Ni3Sb6P2Ru [R-3m]
functional: ML-r2SCAN
vibrational free energy at 50 K: 32 meV/atom

LaAuSn [F-43m]
functional: ML-r2SCAN
vibrational free energy at 50 K: 16 meV/atom